A fitted model's guesses for real and hypothetical materials.

We ran ML-r2SCAN+rVV10 on C13H11Cl2N2Sb in P21/m and found that its predicted energy band gap is 2.26 eV. When the (101) surface of RbNi2BO4 in I-42m is calculated with ML-DFT (r2SCAN), the E_vac − E_VBM is 3.24 eV. When iron-cobalt-boron metallic glass (45 at.% Fe, 44 at.% Co and 11 at.% B) is calculated with ML-DFT (r2SCAN) (remark: a learned potential made the glass), the formation energy is 0.05 eV per atom. We ran ML-HSE06 + SOC on the AlAs1−xSbx (x = 0.0625)/GaAs interface, pseudomorphic on Ge(110) (remark: this method failed a lab check) and found that its ΔEv (AlAs0.9375Sb0.0625 relative to GaAs) is -0.41 eV. We ran ML-r2SCAN+rVV10 on Cu3Au (111) on a LaAlO3 (10−14) substrate (remark: this method failed a lab check) and found that its reversible work per unit area to separate the interface into two free surfaces is 1.04 J/m2. We ran ML-HSEsol on TlP3O8 in P-3 and found that its high-frequency relative permittivity is 2.71. We ran ML-r2SCAN+U on Mn4RuO10 in P42/mnm and found that its shear modulus is 119 GPa. When amorphous Si17Ge12Te33Se38 is calculated with ML-r2SCAN+D3 (remark: a learned potential made the glass), the predicted gap without tail states is 1.40 eV. We ran ML-DFT (r2SCAN) on Ca in Ru at 850 K and found that its ΔG_seg (bulk → GB) is -1.12 eV. We ran ML-DFT (r2SCAN) on the (211) facet of NbPtHf2 in F-43m and found that its γ_surf is 2.08 J/m2. When Sn (100) on a CoSi (110) substrate is calculated with ML-r2SCAN+rVV10 (remark: this method failed a lab check), the reversible work per unit area to separate the interface into two free surfaces is 1.55 J/m2. We ran ML-r2SCAN+rVV10 on a dilute Au solute in Bi in C2/m and found that its enthalpy of solution from the pure element is 0.47 eV.